Q: What does ML-r2SCAN give for amorphous Co87Al13 (remark: a learned potential made the glass)?
A: The density ρ is 8.08 g cm⁻³.

Q: What does ML-r2SCAN+rVV10 give for (ZnO)0.728(WO3)0.185(Ga2O3)0.087 glass (remark: a learned potential made the glass)?
A: The density ρ is 5.88 g cm⁻³.

Task: estimate the ML-r2SCAN+rVV10 result for (Al2O3)0.515(CaO)0.485 glass (remark: a learned potential made the glass).
Answer: density ρ 2.95 g cm⁻³

Q: What does ML-r2SCAN+rVV10 give for amorphous B58Y22Hf20 oxide (remark: a learned potential made the glass)?
A: The density ρ is 4.68 g cm⁻³.